Source of all values: a machine-learned model estimating the named method's output, not calculations or measurements. Some random noise has been added.

This section concerns an overlayer of Cr(110) on HfO2(101) (tetragonal zirconia structure) with B at an areal density of 8.0 nm^-2 at the buried interface (remark: not checked against measurements), whose work of separation (relaxed, with the impurity staying on whichever surface gives the lower energy) in ML-estimated r2SCAN is 1.21 J/m2.
The predicted work of adhesion (energy per area to part the interface into relaxed surfaces, leaving the impurity where the energy is lower) for Be(0001) bonded to YB2(10-11) (aluminium diboride structure) with 0.50 ML of N in between (remark: this method has passed no lab check, and failed one on pairs that react), using ML-estimated r2SCAN+rVV10, is about 2.2 J/m².
For reference, the ML-estimated r2SCAN+rVV10 relaxed adhesion energy (work per area to split the interface, minimized over which surface keeps the impurity) for the Y(0001)/MgO(001) (rock salt structure) boundary decorated with 11.9 atoms of Cl per square nanometre (remark: this method failed a lab check: a work of adhesion's change between two substrates) is 0.71 J/m².
For one Pd atom in an interstitial position at the plane of contact between Pb and Si(110) (remark: an idealized interface), we find the ML-estimated r2SCAN interface segregation energy (lowest-energy interface site minus semiconductor bulk site) to be -1.7 eV.
Note that the ML-estimated r2SCAN work of separation (relaxed separated slabs minus the joined interface, per unit area, with the impurity on its preferred side) for Hf(0001) on baddeleyite-type HfO2(111) with 11.0 atoms/nm² of H trapped beneath the film (remark: not checked against measurements) is 1.18 J/m2.
Property: segregation energy (negative when the best interface site is more stable than a site inside the semiconductor); system: VB (relaxed from COD 2107291) on Ge(001) with an extra vanadium atom between lattice sites at the interface (remark: an idealized interface); ML-estimated r2SCAN value: -4.0 eV.
For N at an interstitial site with a single Mn atom replacing Si as its nearest neighbour in SiGe, ordered as zinc blende (the real alloy is random) (remark: all defects neutral), the pair binding energy expected from ML-estimated HSE06 is 2.16 eV.
Q: What is the ML-estimated HSE06 defect-pair binding energy for vanadium on the Ga sublattice and an empty P lattice site side by side in zinc-blende GaP (remark: all defects neutral)? A: 1.4 eV.
The ML-estimated HSE06 number for the binding energy (separated minus paired, all defects neutral) of zinc-blende ZnS containing Ca on the Zn sublattice and As occupying one S site as nearest neighbours is 0.18 eV.
For interstitial Mn at the junction of ZrGe (FeB type) and Si(111) (remark: an idealized interface), the interfacial dopant segregation energy expected from ML-estimated r2SCAN is -2.6 eV.
For the Sn(100)/Co-ended FeSi-type CoSi(111) interface after the addition of 4.5 Cl atoms per square nanometre (remark: not checked against measurements), the ML-estimated r2SCAN work of separation (relaxed, with the impurity staying on whichever surface gives the lower energy) is about 0.6 J/m2.
Going by ML-estimated r2SCAN, the work of separation for the TiN(001)/ZnTiO3(10-14) (ilmenite structure) stack with F at a coverage of 0.21 ML between the layers (remark: not checked against measurements) should be 0.8 J/m2.
Question: For Ta2B on Si(001) with Au at an interstitial site at the interface (remark: an idealized interface), what is the interface segregation energy (referenced to the dopant inside the semiconductor, negative if the best interface site attracts it) in ML-estimated r2SCAN? Answer: -1.7 eV.
Going by ML-estimated HSE06, the pair binding strength (energy by which the neutral pair lies below its separate neutral constituents) for the Co_i defect and a single vanadium interstitial in adjacent positions in the tetragonal SrTiO3 lattice should be 0.8 eV.
